Estimates for ideal, clean interfaces

{"formula": "monoclinic Ta2O5(100)/cubic SrCl2(111)", "xc": "ML-estimated r2SCAN+rVV10", "ideal work of separation (W_sep) [J/m²]": 0.44}
{"formula": "triclinic HfZrO4(001) [baddeleyite (001)]/SiO2(001) (P4_12_12)", "xc": "ML-estimated r2SCAN+rVV10", "ideal work of separation (W_sep) [J/m²]": 3.11}
{"formula": "orthorhombic KAs(001)/tetragonal Ca4As2O(001)", "xc": "ML-estimated r2SCAN+rVV10", "ideal work of separation (W_sep) [J/m²]": 0.55}
{"formula": "tetragonal Ag2ZnSnS4(001)/orthorhombic CaZrO3(100)", "xc": "ML-estimated r2SCAN+rVV10", "ideal work of separation (W_sep) [J/m²]": 0.56}
{"formula": "hexagonal Hf(10-10)/hexagonal Mo2GaC(0001)", "xc": "ML-estimated r2SCAN+rVV10", "ideal work of separation (W_sep) [J/m²]": 4.92}
{"formula": "Im-3m Nb(110) on Pm-3m YZn(100)", "xc": "ML-estimated r2SCAN+rVV10", "ideal work of separation (W_sep) [J/m²]": 3.12}
{"formula": "hexagonal NdGa2(10-12)/cubic TbHg(100)", "xc": "ML-estimated r2SCAN+rVV10", "ideal work of separation (W_sep) [J/m²]": 2.76}
{"formula": "hexagonal NbAu2(10-10)/cubic LaMg3(111)", "xc": "ML-estimated r2SCAN+rVV10", "ideal work of separation (W_sep) [J/m²]": 3.37}
{"formula": "tetragonal CrO2(100)/cubic ThRh3(100)", "xc": "ML-estimated r2SCAN+rVV10", "ideal work of separation (W_sep) [J/m²]": 2.52}
{"formula": "cubic HfC(100)/tetragonal CaMoO4(101)", "xc": "ML-estimated r2SCAN+rVV10", "remark": "this method failed a lab check: work of separation", "ideal work of separation (W_sep) [J/m²]": 0.91}
{"formula": "tetragonal Pt2Si(112)/cubic BeS(110)", "xc": "ML-estimated r2SCAN+rVV10", "remark": "this method failed a lab check: work of separation", "ideal work of separation (W_sep) [J/m²]": 0.85}
{"formula": "cubic Fe(110)/cubic LuMg(111)", "xc": "ML-estimated r2SCAN+rVV10", "ideal work of separation (W_sep) [J/m²]": 3.06}
{"formula": "Cmce Ga(100) on I41md TaP(101)", "xc": "ML-estimated r2SCAN+rVV10", "ideal work of separation (W_sep) [J/m²]": 2.13}
{"formula": "tetragonal Ta2Ni(211)/cubic Ni3Si(110)", "xc": "ML-estimated r2SCAN+rVV10", "ideal work of separation (W_sep) [J/m²]": 5.29}
{"formula": "tetragonal NbIr(110)/cubic Nb3Ge(110)", "xc": "ML-estimated r2SCAN+rVV10", "ideal work of separation (W_sep) [J/m²]": 5.05}
{"formula": "cubic TbMg(111)/trigonal Ti6O(0001)", "xc": "ML-estimated r2SCAN+rVV10", "ideal work of separation (W_sep) [J/m²]": 2.94}